Estimates, from a fitted model

For each compound: ML-estimated modulus of rigidity [GPa]; ML-estimated formation enthalpy [eV/atom]
AgCoFe, 47 0.15
Tl3Ta5O14, 64 -2.65
Ti6GaSiC4, 130 -0.90
Yb3Co4Sn13, 40 -0.34
ScGaCl6, 10 -1.90
RbCdPO4, 24 -2.31
SrBe1.93Fe0.07As2, 45 -0.71
Cs6Ge10O23, 30 -2.06
B3.96CSi0.04, 190 -0.11
Fe0.99Ni0.01, 79 0.01
Zn2P3H3PbO9, 25 -1.79
Al0.8Co6.32Cu0.0528Ni0.8272, 77 -0.13
MgGeP2 (magnesium germanium phosphide), 33 -0.41
Si0.98Sb0.02, 58 -0.03
orthorhombic InP2Rb3 (Pbca), 10 -0.50
Ga2.725Sn0.2Ca0.081Mg0.069Al1.9Ge3O12, 62 -2.38
Be3As2 (beryllium arsenide), 55 -0.28
Co0.2Fe0.8, 78 -0.04
CaFe(GeO3)2, 49 -2.22
Mg0.8Sn0.2, 18 -0.16
Gd6Hf6Si2O25, 80 -3.77
NbFeCoGe2, 80 -0.34
Si2Ge4N6O3, 74 -1.13
Zn3Al2(SiO4)3, 90 -2.88